Properties predicted by machine learning for possibly hypothetical materials (not first-principles results).

We ran ML-r2SCAN+rVV10 on CaY4AsS5 (P-6m2) and found that its shear modulus μ is 45.6 GPa.